Surrogate-model predictions

[ML-predicted HSE06] litharge-type SnO, nearest-neighbour configuration of F substituting for O and Si substituting for Sn: binding energy with the Fermi level at the conduction band's bottom = 0.08 eV